Formula & Symmetry & Theory & Result \\
\hline
Rb4U3S10 & I4/mmm & ML-r2SCAN+rVV10 & Drude plasma frequency 1.06 eV \\
orthorhombic Al2 Ga1 Ni24 Y6 & Immm, no. 71 & ML-DFT-r2SCAN & Drude plasma frequency 2.46 eV \\
orthorhombic Ag6 Ga1 In6 Y1 Zr2 & Pmm2, no. 25 & ML-DFT-r2SCAN & Drude plasma frequency 3.52 eV \\
orthorhombic Al10 Dy1 Ru2 & Cmcm, no. 63 & ML-r2SCAN, from the Fermi surface & average Drude plasma frequency 2.14 eV \\
Fe2CoPd3 & Cmmm & ML-DFT-r2SCAN & Drude plasma frequency 6.07 eV \\
trigonal Mn1 P2 Ru1 Sr1 & P3m1, no. 156 & ML-DFT-r2SCAN & Drude plasma frequency 2.68 eV \\
orthorhombic O1 Sc3 Sn1 & Cmcm, no. 63 & ML-DFT-r2SCAN & Drude plasma frequency 2.82 eV \\
rhombohedral Al2 Ba1 Sn9 & R$\bar{3}$m, no. 166 & ML-DFT-r2SCAN & Drude plasma frequency 4.20 eV \\
orthorhombic Au3 Ga1 Ge1 & Cmcm, no. 63 & ML-DFT-r2SCAN & Drude plasma frequency 5.58 eV \\
monoclinic Al3 La1 Mg9 & C2/m, no. 12 & ML-DFT-r2SCAN & Drude plasma frequency 4.22 eV \\
orthorhombic Pt1 Ta11 & Cmmm, no. 65 & ML-DFT-r2SCAN & Drude plasma frequency 5.14 eV \\
hexagonal Ga3 Ge2 Mn1 Y3 & P$\bar{6}$2m, no. 189 & ML-DFT-r2SCAN & Drude plasma frequency 2.10 eV \\